{"formula": "melt-quenched amorphous Sn0.72Sc0.21In0.07O1.86", "xc": "ML-r2SCAN+rVV10", "remark": "a learned potential made the glass", "density [g/cm³]": 6.1}
{"formula": "melt-quenched amorphous Zr0.43Si0.36B0.21O1.9", "xc": "ML-r2SCAN+rVV10", "remark": "a learned potential made the glass", "density [g/cm³]": 3.6}
{"formula": "melt-quenched amorphous Pb0.51As0.26Se0.23", "xc": "ML-r2SCAN+rVV10", "remark": "a learned potential made the glass", "density [g/cm³]": 7.3}
{"formula": "a-Fe0.58Ti0.34P0.08", "xc": "ML-DFT-r2SCAN", "remark": "a learned potential made the glass", "density [g/cm³]": 6.3}
{"formula": "melt-quenched amorphous In0.7Ga0.21Ba0.09O1.46", "xc": "ML-r2SCAN+rVV10", "remark": "a learned potential made the glass", "density [g/cm³]": 6.4}
{"formula": "melt-quenched amorphous Te0.48Se0.24Sb0.19Ge0.09", "xc": "ML-r2SCAN+rVV10", "remark": "a learned potential made the glass", "density [g/cm³]": 5.4}
{"formula": "melt-quenched amorphous Si0.34Al0.29Zr0.22B0.15O1.78", "xc": "ML-r2SCAN+rVV10", "remark": "a learned potential made the glass", "density [g/cm³]": 3.1}
{"formula": "melt-quenched amorphous Hf0.7W0.21Lu0.09O2.17", "xc": "ML-r2SCAN+rVV10", "remark": "a learned potential made the glass", "density [g/cm³]": 8.4}
{"formula": "melt-quenched amorphous Co0.39Te0.35Se0.26", "xc": "ML-r2SCAN+rVV10", "remark": "a learned potential made the glass", "density [g/cm³]": 6.1}
{"formula": "melt-quenched amorphous In0.67Ba0.2Zr0.13O1.47", "xc": "ML-r2SCAN+rVV10", "remark": "a learned potential made the glass", "density [g/cm³]": 6.2}
{"formula": "melt-quenched amorphous Te0.61S0.25Cu0.14", "xc": "ML-r2SCAN+rVV10", "remark": "a learned potential made the glass", "density [g/cm³]": 5.1}
{"formula": "amorphous La85Zn15 oxide", "xc": "ML-r2SCAN+rVV10", "remark": "a learned potential made the glass", "density [g/cm³]": 6.2}
{"formula": "amorphous Ta69La31 oxynitride with 40% N", "xc": "ML-r2SCAN+rVV10", "remark": "a learned potential made the glass", "density [g/cm³]": 8.0}
{"formula": "amorphous Zn54Zr30Ba16 oxide", "xc": "ML-r2SCAN+rVV10", "remark": "a learned potential made the glass", "density [g/cm³]": 5.5}
{"formula": "amorphous Ni67Zr31Co2", "xc": "ML-DFT-r2SCAN", "remark": "a learned potential made the glass", "density [g/cm³]": 8.2}
{"formula": "a-Fe0.76Nb0.14B0.1", "xc": "ML-DFT-r2SCAN", "remark": "a learned potential made the glass", "density [g/cm³]": 7.7}
{"formula": "melt-quenched amorphous Si0.63La0.22Mg0.09Sr0.06O1.74", "xc": "ML-r2SCAN+rVV10", "remark": "a learned potential made the glass", "density [g/cm³]": 3.6}
{"formula": "amorphous Al61Li28Si11 oxide", "xc": "ML-r2SCAN+rVV10", "remark": "a learned potential made the glass", "density [g/cm³]": 2.7}
{"formula": "melt-quenched amorphous Si0.53B0.28La0.19O1.77", "xc": "ML-r2SCAN+rVV10", "remark": "a learned potential made the glass", "density [g/cm³]": 3.1}
{"formula": "melt-quenched amorphous Se0.57Sb0.23P0.1Ge0.1", "xc": "ML-r2SCAN+rVV10", "remark": "a learned potential made the glass", "density [g/cm³]": 4.7}
{"formula": "melt-quenched amorphous Se0.52Ge0.39As0.09", "xc": "ML-r2SCAN+rVV10", "remark": "a learned potential made the glass", "density [g/cm³]": 4.6}
{"formula": "melt-quenched amorphous Si0.72P0.2Li0.08O1.98", "xc": "ML-r2SCAN+rVV10", "remark": "a learned potential made the glass", "density [g/cm³]": 2.3}
{"formula": "melt-quenched amorphous Si0.59Ti0.41Ox", "xc": "ML-r2SCAN+rVV10", "remark": "a learned potential made the glass", "density [g/cm³]": 2.7}
{"formula": "melt-quenched amorphous Al0.45Zr0.29La0.26O1.65", "xc": "ML-r2SCAN+rVV10", "remark": "a learned potential made the glass", "density [g/cm³]": 4.8}